compound & space group & theory & ΔH_f [eV per atom] \\
\hline
TmSAs4 & Pbam & ML-r2SCAN & -0.69 \\